Surrogate-model predictions

At the ML-predicted r²SCAN level, vacancy-mediated Sn diffusion on the N sublattice in WC-type tantalum nitride shows a migration barrier of 5.62 eV.
According to estimated HSE, diffusion of interstitial Co in 3C-silicon carbide (q = 0) has a migration barrier of 1.55 eV.
At the ML-estimated r²SCAN level, diffusion of interstitial Se in GaN (gallium nitride) (q = 0) shows a migration barrier of 1.24 eV.
According to ML-estimated HSE, diffusion of interstitial Hf in GaAs (gallium arsenide) (q = +4) has a migration barrier of 2.17 eV.
At the ML-estimated r²SCAN level, vacancy-mediated Nb diffusion on the Pt sublattice in Pt (platinum) shows a migration barrier of 1.39 eV.
According to ML-predicted HSE, diffusion of interstitial Mo in zincblende boron arsenide (q = 0) has a migration barrier of 2.64 eV.
According to ML-r²SCAN, diffusion of interstitial Se in anatase titanium dioxide (q = +2) has a migration barrier of 1.19 eV.
At the estimated r²SCAN level, vacancy-mediated Co diffusion on the Si sublattice in Si (silicon) (q = +2) shows a migration barrier of 1.36 eV.
At the estimated r²SCAN level, diffusion of interstitial C in rhombohedral yttrium oxyfluoride (q = +2) shows a migration barrier of 1.22 eV.
According to ML-predicted r²SCAN, vacancy-mediated Re diffusion on the Ga sublattice in β-gallium oxide (q = -3) has a migration barrier of 2.69 eV.
According to ML-r²SCAN, diffusion of interstitial Ru in ZnO (zinc oxide) (q = +1) has a migration barrier of 1 eV.
At the ML-r²SCAN level, W migration by the vacancy mechanism in AlAs (F-43m) (zinc-blende, on Al's site, paired with a vacancy of Al, charge 0) shows a migration barrier of 2.18 eV.
At the ML-estimated r²SCAN level, Cr migration by the interstitial mechanism in C (Fd-3m) (diamond-cubic, charge +1) shows a migration barrier of 2.13 eV.
According to ML-HSE, diffusion of interstitial Ni in InP (indium phosphide) (q = 0) has a migration barrier of 0.67 eV.
At the ML-estimated r²SCAN level, Fe migration by the interstitial mechanism in ZnSe (F-43m) (zinc-blende, charge +1) shows a migration barrier of 0.37 eV.
According to estimated HSE, diffusion of interstitial Ta in Ge (germanium) (q = 0) has a migration barrier of 1.81 eV.